Surrogate-model predictions for possibly hypothetical materials

We ran ML-HSE06 on a learned potential's paths on Ga migration by the interstitial mechanism in Ga8SbAs7 [F-43m] (charge: 3, path: the easiest) and found that its migration energy barrier is 0.78 eV.
We ran ML-HSE06 on a learned potential's paths on O vacancy hopping in Mg2Te2O7 [Cm] (ion charge: -2, path: the easiest) and found that its migration energy barrier is 0.69 eV.
When migration of the Ca interstitial in Cd3CaSe4 [I-42m] (ion charge: 2, path: the easiest) is calculated with ML-r2SCAN on a learned potential's paths, the migration energy barrier is 0.66 eV.
We ran ML-HSE06 on a learned potential's paths on migration of the Te interstitial in BiSb3Te6 [R-3m] (path: the easiest) and found that its migration energy barrier is 0.27 eV.